Estimated by a model fitted to DFT

{"formula": "film of Ta(110) on α-silicon nitride-type Si₃N₄(0001)", "xc": "surrogate r²SCAN+rVV10", "remark": "this method failed its lab check", "interface separation energy [J/m^2]": 3.18}
{"formula": "CuS₂(100) (Pa-3)/SrCl₂(111) (Fm-3m) junction", "xc": "surrogate r²SCAN+rVV10", "remark": "this method failed a lab check: work of separation", "work of separation per unit area [J/m^2]": 0.32}